Crystal; Space group; Theory; Bulk over shear modulus
Au-In-Ga compound Au₆In₂Ga; No. 63; ML-DFT-r2SCAN; 5.28
Pd-In compound Pd₃In; No. 63; ML-DFT-r2SCAN; 3.45
Rb2Zr2S3; R-3m; ML-DFT-r2SCAN; 1.90
Ni2AuGaS4; I-42m; ML-DFT-r2SCAN; 3.95
BaAg3F2; P21/m; ML-DFT-r2SCAN; 3.50
CaFe₃O(VO₄)₃; No. 11; ML-r2SCAN+U; 2.27
Ba-Rh-Al compound BaRh₂Al₉; No. 191; ML-DFT-r2SCAN; 1.44
ScLiCoSi2; C2/m; ML-DFT-r2SCAN; 1.44
RuS2; Pa-3; ML-DFT-r2SCAN; 1.37
La₂MgAl₄InGa₄; No. 156; ML-DFT-r2SCAN; 2.19
V-Pd-Cu compound VPdCu₄; No. 216; ML-DFT-r2SCAN; 2.27
Ni4AlGe3; Cm; ML-DFT-r2SCAN; 2.13